Estimates, from a fitted model

Columns: ML-estimated volume per atom [Å³ per atom]; ML-estimated bulk modulus B [GPa]
MnGdCsO<sub>3</sub> | 17.82 70
NbB<sub>4</sub>FO<sub>8</sub> | 11.54 56
Co<sub>2</sub>Ba<sub>3</sub>Se<sub>2</sub>S<sub>9</sub> | 24.1 39.2
GdBW2O9 | 12.83 106
BBe<sub>0.22</sub>HO<sub>4</sub>Zn<sub>1.78</sub> | 10.74 71
C3SClO2 | 15.93 9.8
Cs2W3SO13 (P21/c) | 15.86 44.4
Tb<sub>2</sub>LiP<sub>4</sub>O<sub>10</sub>F<sub>4</sub> | 13.98 50
In<sub>3</sub>FeSi<sub>6</sub>Pb<sub>8</sub> | 25.4 54
ZrRb<sub>2</sub>AgF<sub>7</sub> | 17.40 41.8
Mo<sub>2</sub>BiCuO<sub>8</sub> | 13.06 84
MoBr2.7Cl0.3 | 27.9 15.9
triclinic GdLi<sub>0.5</sub>H<sub>1.5</sub>C<sub>4</sub>O<sub>6</sub> (P-1, No. 2) | 11.35 46.2
PdSe2I6 (C2/c) | 36.1 13.7
NaMnO4 | 14.11 24.3
CuVSe<sub>3</sub> | 20.0 44.9